Q: What does ML-HSE06 give for Ba2Si2Ag4Pb3Se8S3 [P1]?
A: The electronic permittivity is 7.4.

Task: estimate the ML-r2SCANh result for BaSrGe4O10 [P-1].
Answer: electronic permittivity 3.1

Q: What does ML-HSE06 give for Ca2NbN3 [C2/c]?
A: The electronic permittivity is 5.9.

Task: estimate the ML-r2SCAN result for ZrP2O7 [Pnnm].
Answer: electronic permittivity by r2SCAN 2.7

Q: What does ML-r2SCAN give for SrHf(BO3)2 [R-3]?
A: The electronic permittivity is 3.1.

Task: estimate the ML-HSE06 result for Ag3VSeS3 [R3m].
Answer: electronic permittivity 5.0

Q: What does ML-r2SCAN give for LiAlCr4S8 [Pbcm]?
A: The electronic permittivity by r2SCAN is 7.9.

Q: What does ML-r2SCAN give for TlLiV2O6 [C2/c]?
A: The electronic permittivity is 3.8.

Q: What does ML-r2SCAN give for NaPt2S3 [P-3m1]?
A: The electronic permittivity by r2SCAN is 9.

Task: estimate the ML-HSEsol result for ZnGa2Te4 [I-4].
Answer: electronic permittivity 9

Task: estimate the ML-r2SCAN and HSE06 result for RuP3O9 [P-1].
Answer: electronic permittivity 2.7

Task: estimate the ML-HSE06 result for ErPSe4 [I41/amd].
Answer: electronic permittivity 6.5

Q: What does ML-r2SCAN give for Ag4MoTeO8 [F-43m]?
A: The electronic permittivity is 5.0.

Q: What does ML-HSE06 give for Na3WF8 [Pca21]?
A: The electronic permittivity is 2.1.

Task: estimate the ML-r2SCAN0 result for PrBiF6 [Fm-3m].
Answer: electronic permittivity 2.0

Q: What does ML-r2SCAN and r2SCAN+rVV10 give for Cd4TeS3 [Aem2]?
A: The electronic permittivity is 6.1.

Task: estimate the ML-r2SCAN+rVV10 and HSE06 result for Cs2RbLuCl6 [Fm-3m].
Answer: electronic permittivity 2.5

Q: What does ML-r2SCAN give for Sr7ZrSn6O21 [R-3]?
A: The electronic permittivity by r2SCAN is 3.9.

Task: estimate the ML-r2SCAN result for Zn3Se2Br2 [P-4m2].
Answer: electronic permittivity by r2SCAN 4.8

Task: estimate the ML-HSE06 result for Sr4SnBi2Te2Se2S4 [P-1].
Answer: electronic permittivity 9

Q: What does ML-r2SCAN give for C17H16O3 [P21]?
A: The electronic permittivity is 2.9.

Q: What does ML-r2SCAN give for BaHg3S4 [I-42m]?
A: The electronic permittivity is 7.2.

Task: estimate the ML-HSE06 result for Pb2Sb3O6Br [P21/m].
Answer: electronic permittivity 4.7

Q: What does ML-r2SCANh give for AgHg2BS4 [Pmn21]?
A: The electronic permittivity is 7.1.

Task: estimate the ML-HSE06, on the structure from r2SCAN result for La24YIn7O48 [Cm].
Answer: electronic permittivity 3.9

Q: What does ML-r2SCAN and r2SCAN+rVV10 give for CsAuBr4 [C2/c]?
A: The electronic permittivity is 4.0.

Q: What does ML-HSE06 give for Be3Zn7Si4O18 [P1]?
A: The electronic permittivity is 2.9.

Task: estimate the ML-r2SCAN+U and HSE06 result for Tl4Ni10Ge3O26 [R3m].
Answer: electronic permittivity 6.1

Q: What does ML-HSE06 give for Bi2ZrO5 [P2]?
A: The electronic permittivity is 5.0.

Q: What does ML-r2SCAN give for NaAgCO3 [Ibca]?
A: The electronic permittivity by r2SCAN is 3.1.

Task: estimate the ML-r2SCAN result for MgCoFeO4 [Imma].
Answer: electronic permittivity 5.4

Q: What does ML-HSE06 give for BaCaCr2O8 [R-3]?
A: The electronic permittivity is 3.3.